Estimates for ideal, clean interfaces

HoRh(100) with a V₂C(111) overlayer | estimated r²SCAN+rVV10 | work of separation: 4.45 J/m²
TaNi₃(001) with a Pd₄Se(100) overlayer | estimated r²SCAN+rVV10 | work of separation: 4 J/m²
Pm-3m LaPb3(110) on P63/mmc Ru(0001) | estimated r²SCAN+rVV10 | work of separation: 2.59 J/m²
Fm-3m Ag(111) on P4/mbm KAlF4(001) | estimated r²SCAN+rVV10 (remark: this method failed a lab check: work of separation) | work of separation: 0.17 J/m²
Fm-3m LiCl(100) on Ama2 Sr2SnS4(100) | estimated r²SCAN+rVV10 | work of separation: 0.34 J/m²
ScPt₃(100) with an Ir₃Si₄(100) overlayer | estimated r²SCAN+rVV10 | work of separation: 4.4 J/m²
CuAl₂(101) with a TiAl(001) overlayer | estimated r²SCAN+rVV10 | work of separation: 3.78 J/m²
I-42d CuBSe2(101) on Amm2 BaTiO3(010) | estimated r²SCAN+rVV10 | work of separation: 0.93 J/m²
ScBO₃(101̄4) with a TmTl(111) overlayer | estimated r²SCAN+rVV10 (remark: this method failed a lab check: work of separation) | work of separation: 1.29 J/m²
RuP₂(010) with a GaP(111)A overlayer | estimated r²SCAN+rVV10 | work of separation: 1.56 J/m²
corundum-structured In₂O₃(112̄0)–Ni(001) interface | estimated r²SCAN+rVV10 (remark: this method failed a lab check: a work of adhesion's change between two substrates) | work of separation: 2.09 J/m²
SrAg₅(112̄1) with a Hf₅Te₄(110) overlayer | estimated r²SCAN+rVV10 | work of separation: 1.35 J/m²